Properties predicted by machine learning for known or invented materials:

At the ML-r2SCAN+rVV10 level, LiScPdGa(110) surface (F$\bar{4}$3m) shows a surface energy of 1.40 J/m^2.
At the ML-DFT (r2SCAN) level, the (112) surface of Y5Zr4CrN11 (Cccm) shows a surface energy of 1.65 J/m^2.
At the ML-r2SCAN+rVV10 level, the Ag(001)–spinel-type ZnGa$_2$O$_4$(001) interface (remark: this method failed a lab check) shows an interface separation energy of 0.99 J/m^2.
At the ML-DFT (r2SCAN) level, La$_8$SnBi$_5$ (I$\bar{4}$) shows a bulk modulus B$_0$ of 50.0 GPa.